Estimates, from a fitted model

Columns: ML-estimated electrical resistivity ρ [μΩ·cm]; ML-estimated formation enthalpy [eV/atom]; ML-estimated melting temperature T_m [kelvin]; ML-estimated incompressibility [GPa]
BiCaGa 84 -0.58 1048 40.6
NbReSe4 283 -0.71 1383 50
Na3Nb6Se6Te4 195 -0.94 1496 56
Fe2Ga9Ir 175 -0.28 1049 105
YGe2 58 -0.66 1400 76
HfPTi 56 -1.19 2387 152
NaSn2Bi0.02As1.98 238 -0.28 897 39.2
Fe3OPt 73 -0.58 1537 176